ML estimates for materials that may not exist.

When 1L BiOBr contacted by Tl(10-10) is calculated with ML-r²SCAN+rVV10 with HSE06 band edges (remark: this method failed a lab check), the φ_Bn is -0.5 eV. We ran ML-HSE06+SOC on a Ga0.125In0.875As/In0.6875Al0.125Ga0.1875As heterostructure (substrate: In0.625Al0.375As(001)) (remark: this method failed a lab check) and found that its conduction band offset of In0.6875Al0.125Ga0.1875As with respect to In0.875Ga0.125As is 0.2 eV. We ran ML-r²SCAN on Mg3Ni2 (space group R-3) and found that its electrical resistivity at 300 K is 15 uOhm cm. We ran ML-r²SCAN+rVV10 on GaS(0001) on Sr2Nb2O7(010) (remark: this method failed a lab check) and found that its interface separation energy is 0.3 J m-2.